Nd6RuSb2 has a room-temperature ML-estimated electron work function of 2.88 eV.